It is well established that the ML-estimated band gap of CdBiS1.84Se0.16Br is 1.67 electron volts. It is well established that the ML-estimated band gap of trigonal EuCa2Sb1.85As0.15 [P-3m1] is 1.13 electron volts. It is well established that the ML-estimated band gap of Cu0.665Ga0.635Ge0.324Si0.036S2 is 2.22 electron volts. It is well established that the ML-estimated band gap of AsNiS3 is 1.58 electron volts. It is well established that the ML-estimated band gap of Ba0.61Sr0.39Si2 is 1.24 electron volts. It is well established that the ML-estimated band gap of Ge2Te3 is 1.03 electron volts. It is well established that the ML-estimated band gap of NaSe2Y is 2.65 electron volts. It is well established that the ML-estimated band gap of KYb(PS3)2 is 1.85 electron volts. It is well established that the ML-estimated band gap of Y1.75Er0.25Si2O7 is 6.45 electron volts. It is well established that the ML-estimated band gap of Fe0.6Sb3Ru0.4 is 0.09 electron volts. It is well established that the ML-estimated band gap of RbSm2AgTe4 [Cmcm] is 1.22 electron volts. It is well established that the ML-estimated band gap of Lu0.3Bi0.7Br3 is 2.09 electron volts. It is well established that the ML-estimated band gap of monoclinic B2C4N4Ni [P2_1/c] is 3.82 electron volts. It is well established that the ML-estimated band gap of Cu4Sn2.1Y4.9S16 is 1.45 electron volts. It is well established that the ML-estimated band gap of AsLiNiO7Zn3 is 3.85 electron volts. It is well established that the ML-estimated band gap of AgBaGeSe4 is 2.01 electron volts.